These calculated values have been blurred a little, so none is exact.

As for a complex of substitutional scandium on the aluminum site and the aluminum vacancy (Sc_Al–V_Al) in AlN (remark: Sc_Al–v_Al can rearrange into a lower defect), the (+/0) thermodynamic transition level above the valence band edge with approximate PBE0 comes out at 1.02 eV.
Our approximate r²SCAN estimate of the lowest calculated energy vs. the NN pair (charge 0, separation 4.54 Å) for a complex of substitutional fluorine on the nitrogen site and substitutional lithium on the gallium site (F_N–Li_Ga) in GaN is 1.25 eV.
Entry for a complex of a substitutional aluminum dopant and a substitutional nitrogen dopant (Al_Si–N_Si) in Si: approximate HSE06 Eb (neutral pair from neutral constituents, positive = bound) = 2.15 eV.
In approximate HSE06 + spin-orbit coupling, the conduction band lineup (MgS measured from GaAs) associated with a GaAs/MgS heterostructure, strained to GaAs (110) (remark: this method failed a lab check: barrier for electrons) is about 0.5 eV.
In the case of Ni2Si(100) deposited on BaSi2O5(100) (remark: this method failed a lab check: a barrier's change between two metals on one substrate), the n-type Schottky barrier from approximate r2SCAN+rVV10 with HSE06 band edges is 1.85 eV.
The approximate r²SCAN value of the Eb ((N_O–Si_Hf)′ from N_O′ + Si_Hf×, positive = bound) for a complex of substitutional nitrogen on the oxygen site and substitutional silicon on the hafnium site (N_O–Si_Hf) in monoclinic HfO2 (P21/c, monoclinic) is about 0.33 eV.
We consider a complex of substitutional carbon on the oxygen site and substitutional tantalum on the hafnium site (C_O–Ta_Hf) in ferroelectric orthorhombic HfO2 (remark: some electrons of C_O–Ta_Hf(-7) may be the host's own; C_O–Ta_Hf(-7) may not be converged; some electrons of Ta_Hf(-5) may be the host's own; Ta_Hf(-5) may not be converged), for which the approximate HSE06 Eb (Fermi level at the conduction band minimum, positive = bound) is about -0.90 eV.
Note on R-3m BaGeF6(11-20) on P-3m1 Ge2As2Te5(0001): conduction band lineup (BaGeF6 measured from Ge2As2Te5) with approximate r2SCAN+rVV10 with HSE06 band edges is 1.87 eV.
In the case of B in place of Al or In at the interface of In0.5Al0.5As on InP(001) (0.72×10¹⁴ per cm²), the dopant energy at the interface relative to that in bulk In0.5Al0.5As from approximate r²SCAN is about -0.3 eV.
In this work, the upper-bound migration barrier for 3D percolation for La migration by the interstitial mechanism in HfSiO4 (I41/amd, zircon-type, charge +3) at the approximate r²SCAN level is 2.67 eV.
The approximate r²SCAN number for the lowest calculated energy vs. the NN pair (charge +2, separation 4.13 Å) of a complex of substitutional fluorine on the oxygen site and substitutional fluorine on the oxygen site (F_O–F_O) in cassiterite (SnO2) is about 0.21 eV.
